Surrogate-model predictions

- monoclinic HfO2 (space group P21/c), vacancy–La defect pair (V_Hf–La_Hf): ML-predicted HSE06 E_bind for La_Hf⁻ + V_Hf⁺ -> (La_Hf-V_Hf)⁰ (energy cost of separating the pair) 1.34 eV